the Nb$_2$Cs$_5$Se$_4$Br$_9$ (101) surface (Immm) was studied in ML-r2SCAN+rVV10, where its surface energy γ equals 0.2 J/m². Within ML-r²SCAN, the Sn$_9$Cu$_3$Ga$_3$ScBa$_8$ (111) surface (Cm) is found to have a surface energy γ of 0.6 J/m². The (11-1) surface of MnGa8BRu10 (P2/m) was studied in ML-r²SCAN, where its surface energy γ equals 2.0 J/m². Within ML-r²SCAN, the Al$_3$CuAs$_3$Se (110) surface (Pmn2$_1$) is found to have a surface energy γ of 0.6 J/m². the PdSrF$_6$ (01$\bar{1}$2) surface (R$\bar{3}$) was studied in ML-r²SCAN, where its surface energy γ equals 0.3 J/m². the FrClF$_4$ (11$\bar{1}$) surface (C2/c) was studied in ML-r²SCAN, where its surface energy γ equals 0.1 J/m². Within ML-r²SCAN, the Cd$_3$Eu$_5$ (102) surface (I4/mcm) is found to have a surface energy γ of 0.6 J/m². the KH$_2$C$_{10}$O$_8$S$_4$ (10$\bar{1}$) surface (P$\bar{1}$) was studied in ML-r²SCAN, where its surface energy γ equals 0.1 J/m².